README: all listed values are machine-learned estimates of what the stated method would give and should not be cited as calculations or measurements. Some random noise has been added.

Our surrogate DFT (r2SCAN) estimate of the bulk-to-interface transfer energy (dopant energy at the best interface site minus that in the semiconductor) for the Ca/Si (111) heterointerface hosting sulfur at an interstitial site (remark: an idealized interface) is -4.4 eV.
For Au (001) on Y2SiO5 (-111) (X2 oxyorthosilicate type) with aluminum impurities at 1.3e15 cm⁻² trapped beneath the film (remark: this method failed a lab check: a work of adhesion's change between two substrates), surrogate r2SCAN+rVV10 gives the relaxed interfacial work of separation as 1.3 J m-2.
Question: For Ru (0001) in contact with La2SiO5 (-101) (X1 oxyorthosilicate type) across an interface containing aluminum at an areal density of 6.9 nm^-2 (remark: not checked against measurements), what is the separation energy per unit area (after relaxation, impurity kept on the side that minimizes the energy) in surrogate DFT (r2SCAN)? Answer: 0.7 J m-2.
With surrogate hybrid DFT (HSE06), the binding energy for neutral defects (positive means attraction) for In on Al's site next to interstitial Ni in rhombohedral LaAlO3 (R-3c) is 0.7 eV.
We report the surrogate r2SCAN+rVV10 relaxed separation work (lower of the values for leaving the impurity on the film or on the substrate) for CaZrO3 (001) (orthorhombic perovskite type) covered first with 9.8 atoms/nm² of carbon and then with TiAl (101) (remark: this method failed a lab check: a work of adhesion's change between two substrates) as about 1.4 J m-2.
The surrogate DFT (r2SCAN) prediction for the segregation energy (best interface site versus semiconductor bulk, negative values favour pile-up) of a substitutional boron atom at the Mo3Ge/Si (110) interface (remark: an idealized interface) is -0.8 eV.
Going by surrogate DFT (r2SCAN), the segregation energy (final minus initial energy as the dopant leaves the semiconductor interior for the best interface site) for an extra nitrogen atom between lattice sites at the plane of contact between W (bcc) and Si (111) (remark: an idealized interface) should be -2.0 eV.
Note on the Bi–Y complex (BiO–YZr) in monoclinic zirconium(IV) oxide: pair binding energy (neutral defects, positive if bound) with surrogate hybrid DFT (HSE06) is about 1.6 eV.
Within surrogate DFT (r2SCAN), the minimum segregation energy (interface minus semiconductor interior, at the most favourable site) for an interstitial iron atom at the SiGe (100) face beneath a layer of NiSi (remark: an idealized interface) comes to -1.9 eV.
The short answer is that the surrogate hybrid DFT (HSE06) pair binding energy for neutral defects (energy cost of separating the pair) for Ni replacing B paired with Ni replacing B in h-boron nitride is 1.3 eV.
This section concerns an extra tantalum atom between lattice sites at the interface of Si (111) with an overlayer of Y3Ge5 (AlB2 type with ordered vacancies) (remark: an idealized interface), whose interfacial dopant segregation energy in surrogate DFT (r2SCAN) is -0.1 eV.
For boron at a site normally held by Ge at the plane of contact between Nb3Au2 and Ge (111) (remark: an idealized interface), we find the surrogate DFT (r2SCAN) best-site segregation energy to be -0.66 eV.
Evaluating the solute segregation energy (energy with the dopant at its preferred interface site less that with it in the semiconductor) for an interface between Pd2Ga and Si (110) containing the niobium interstitial (remark: an idealized interface) with surrogate DFT (r2SCAN) gives about -2.6 eV.
